# Neural-network predictions for known or invented materials

With ML-r²SCAN, we obtain for the iron–tin anti-site defect pair in HfFe4Sn intermetallic (space group F-43m) (charge: 0) an E_f (close antisite pair) of 1.18 eV.
With ML-r²SCAN, we obtain for the magnesium–yttrium anti-site defect pair in Sr2YMg intermetallic (space group P4mm) (charge: 0) an E_f (close antisite pair) of 0.37 eV.
With ML-r2SCAN+rVV10 with HSE06 band edges, we obtain for the AlTi4N3 (0001) (P63/mmc)/PbZrO3 (001) (Pbam) interface (remark: this method failed a lab check) a Φ_Bn of 0.15 eV.
With ML-r2SCAN on a learned potential's paths, we obtain for Zn vacancy hopping in S1 Te3 Zn4 (space group P-43m) (ion charge: 2, path: the easiest) a barrier height for migration of 1.04 eV.